Estimates, from a fitted model

# ML-estimated E_g [eV]; ML-estimated bulk modulus [GPa]; ML-estimated Young's modulus [GPa]; ML-estimated atomic volume [Å^3]
RbH2Br3O9 is 5.15 18 28 14.86
CaHgO3 is 2.46 77 80 14.48
YSb25O39 is 3.37 35 54 16.63
Sr2ZrIn4Ge2Se14 is 1.93 33 44 27.2
Li0.85K0.15TaO3 is 4.29 150 230 11.04
Bi4InSbS9 is 1.20 38 47 24.7
Ca0.95Mg0.05O is 6.86 110 190 13.67
AlH12S2NO12 is 7.08 28 37 8.97
TaNiO2N is 1.97 220 270 10.46
GaAsS4 is 2.78 22 34 23.6
RbGdZnSe3 is 2.85 29 41 28.7
EuBMo2O9 is 2.93 74 90 13.52
CuBiSe2Br is 0.83 35 39 25.4
S2Te is 1.82 16 30 26.2
Cs4V2W2O13 is 3.12 32 43 18.59
RbAgTe is 1.40 24 35 33.2
Tm0.16Y1.84Na0.3O2.92 is 5.95 130 160 14.08
C0.6Ir0.4S2 is 2.02 27 43 19.83
TaTe0.3S2.7 is 0.73 46 64 21.0
Na3Ga0.85Al0.15Se3 is 2.77 25 27 25.4
RuSi0.18Ge0.82 is 0.19 180 220 13.92
Zn0.93Cd0.07Te is 2.21 49 59 28.4
Rb1.25Gd2Cu2.75Se5 is 1.63 45 59 24.2
K3B2Sb3 is 1.45 18 22 31.6
Cu1.9P0.1O is 2.50 110 34 12.80
CsSn0.1Ge0.9Br3 is 2.36 14 20 36.2
InGaSe3 is 2.12 36 46 26.5
Cd0.2Mg0.8Sb2O6 is 3.85 190 250 11.25
SrO1.5S0.5 is 3.61 75 90 16.33
MgTe0.25Ge0.75 is 0.93 49 59 23.4
BaCo2Ge0.1Sn0.9S4 is 1.09 48 69 21.5
RbBaAl5O9 is 5.93 90 120 14.13